Machine-learning estimates, not calculations

cubic zinc selenide (ZnSe) in F-43m, #216, molybdenum diffusing interstitially, zinc-blende, neutral charge state by ML-predicted r²SCAN => migration barrier 1.07 eV